| formula | symmetry | functional | remark | result |
|---|---|---|---|---|
| amorphous Sn50Co34Ge16 oxide | - | ML-r2SCAN+rVV10 | a learned potential made the glass | per-atom formation energy -1.74 eV atom⁻¹ |
| Zr3MgHf2O11 | P-1 | ML-r²SCAN | - | static εr 19.5 |
| YB3O6 (yttrium metaborate) | Ibam | ML-HSE | - | estimated VBM–CBM gap 6.89 eV |
| Mg2ScTaN4 | P2/m | ML-r²SCAN | - | enthalpy of formation -1.51 eV atom⁻¹ |